Estimates, from a fitted model

Columns: ML-estimated room-temperature resistivity [μΩ·cm]; ML-estimated bulk modulus [GPa]
NbCoN is 97 276
YFe₂B₂C is 89 178
Co₂.₇₆Pt₀.₂₄Sn₂S₂ is 300 113
CeSi₃ is 50 93
GdIr₃Si is 122 209
Sr3CuN is 78 37.5
In₃Pb₁.₉₈Ge₀.₀₂ is 55 38.3
Cd₃Eu₂Cu₉As₇ is 119 79
Gd₃Zn₂Si₃ is 95 81
Ti₂B₉ is 23.2 230
V₂AlN is 52 180
BaVTe₃ is 457 35.6
Bi₃Ge₄ is 139 47.5
Ta₄N₃ is 46.3 315
La₂TlC is 147 59
Sr3PbN is 473 45.5
BaIrSi is 115 52
HfPt₃Rh₂ is 25.7 248
Zr₂SN is 39.5 185
ScPdO₂ is 9.2 169